Properties predicted by machine learning for real and hypothetical materials (not simulated directly):

Calculations on Mg3Ga2Se6 (R3) (at 300 K) with ML-r²SCAN+rVV10 yield an isotopically pure lattice thermal conductivity of 4.5 W/(m K).
With ML-r²SCAN+rVV10, we obtain for LiInGa₄Te₈ (C2, #5) a mean lattice thermal conductivity with one isotope of each element at 300 K by the Boltzmann equation in r2SCAN of 2.92 W/(m K).
With ML-DFT-r2SCAN, we obtain for Cu2HgZn2Si2Te8 (P-4) (temperature: 300) a mean lattice thermal conductivity with one isotope of each element at 300 K by the Boltzmann equation in r2SCAN of 2.38 W/(m K).
Calculations on Be3Zn3In4O12 (P4/nmm) (at 300 K) with ML-DFT-r2SCAN yield an isotopically pure lattice thermal conductivity of 9.1 W/(m K).
With ML-DFT-r2SCAN, we obtain for Sr₁₅La₁₂Sc₈O₄₅ (R3, #146) (calculated at 300 K) an isotopically pure lattice thermal conductivity of 1.61 W/(m K).
With ML-r²SCAN+rVV10, we obtain for Sr₂CaAs₂ (Ibam, #72) a mean lattice thermal conductivity with one isotope of each element at 300 K by the Boltzmann equation in r2SCAN of 1.53 W/(m K).
With ML-r²SCAN+rVV10, we obtain for La3CuSiTe7 (P63) (at 300 K) an isotopically pure lattice thermal conductivity of 1.49 W/(m K).
Calculations on YKOTe (P4/nmm) with ML-DFT-r2SCAN yield a mean lattice thermal conductivity with one isotope of each element at 300 K by the Boltzmann equation in r2SCAN of 3.6 W/(m K).
With ML-DFT-r2SCAN, we obtain for Ag2AuAsS4 (C2) a mean lattice thermal conductivity with one isotope of each element at 300 K by the Boltzmann equation in r2SCAN of 0.45 W/(m K).
Calculations on Sr₃CaSi₂O₈ (P3̄m1, #164) (calculated at 300 K) with ML-DFT-r2SCAN yield an isotopically pure lattice thermal conductivity of 1.55 W/(m K).
With ML-DFT-r2SCAN, we obtain for Rb4Se3 (Cmc21) (temperature: 300) a mean lattice thermal conductivity with one isotope of each element at 300 K by the Boltzmann equation in r2SCAN of 0.43 W/(m K).
Calculations on gadolinium zirconate (C2/m, #12) (calculated at 300 K) with ML-DFT-r2SCAN yield an isotopically pure lattice thermal conductivity of 4.7 W/(m K).
Calculations on AgCaScF₆ (P3̄1c, #163) (calculated at 300 K) with ML-DFT-r2SCAN yield an isotopically pure lattice thermal conductivity of 1.18 W/(m K).
Calculations on NbIn₁₄S₂₃ (P1̄, #2) (temperature: 300) with ML-DFT-r2SCAN yield a mean lattice thermal conductivity with one isotope of each element at 300 K by the Boltzmann equation in r2SCAN of 1.35 W/(m K).
With ML-DFT-r2SCAN, we obtain for CaTi4Sb4PtO20 (Pc) a mean lattice thermal conductivity with one isotope of each element at 300 K by the Boltzmann equation in r2SCAN of 4.5 W/(m K).
With ML-DFT-r2SCAN, we obtain for LiTiIrSi (F4̄3m, #216) (temperature: 300) a mean lattice thermal conductivity with one isotope of each element at 300 K by the Boltzmann equation in r2SCAN of 19.4 W/(m K).